Approximate values from a learned model (not calculations).

* a-Ge52Te48: ML-DFT-r2SCAN (remark: a learned potential made the glass) static dielectric constant 32
* BaCaPd9Pt4 in P63/mmc: ML-DFT-r2SCAN B0 145 GPa
* a-Si0.74Al0.26O1.407N0.309: ML-DFT-r2SCAN (remark: a learned potential made the glass) formation energy per atom -2.6 eV atom⁻¹
* tetragonal Mg2N3Nb in P4_2/mmc, (101) face: ML-DFT-PBEsol electron work function 3.9 eV